Machine-learning estimates, not calculations

Within ML-estimated HSE06, Be on Hf's site next to Sr on Hf's site in baddeleyite-type HfO2 is found to have a charge-conserving binding energy for Be_Hf(-2) + Sr_Hf(-2) → Be_Hf–Sr_Hf(-4) of -0.15 eV.